Properties predicted by machine learning for known or invented materials (not first-principles results):

compound, space group, theory, unscreened free-electron (Drude) plasma energy [eV]
Nb2Ca3Al2, Cmmm, ML-r²SCAN, 3.12
Ba1 La2 Rh1 Sr1, P4/mmm, ML-r²SCAN, 2.49
Cr1 Na1 Sb3, Fmmm, ML-r2SCAN+rVV10, 2.11
Cu1 Ga1 Pt1 Ti1, F-43m, ML-r²SCAN, 2.24
O4 Pd9, P2₁/c, ML-r²SCAN, 1.97
Ba2 Ga1 Sn3, Cm, ML-r²SCAN, 2.86
Ba2 Cd1 N1 Zn1, P4/mmm, ML-r²SCAN, 3.38
Co1 Pd1 Zn4, C2/m, ML-r²SCAN, 4.96
TiAuSnIn, Pmmm, ML-r²SCAN, 4.46
ordered PtMg₀.₅Zn₀.₅Sn₃, P-3m1, ML-r²SCAN, 4.70
Co1 Ir1, Pbcm, ML-r²SCAN, 4.58
Cu6 Pd5 Y1, Cmmm, ML-r²SCAN, 4.91
As2 Ca1 Pd1 Rh1, I-4m2, ML-r²SCAN, 3.99
LaCo4Sb3, P4/mmm, ML-r²SCAN, 3.43
P1 Si2 Zr6, P-62m, ML-r²SCAN, 2.41
La2ZnAl8, P4/mmm, ML-r²SCAN, 4.67